{"compound": "Mg2InGa3Te8", "space_group": "P1, No. 1", "method": "ML-r²SCAN+rVV10", "E_f [eV/atom]": -0.6}
{"compound": "CoGa3 in contact with InAlAs2(110)", "method": "ML-r²SCAN", "interfacial energy σ [J/m^2]": 0.9}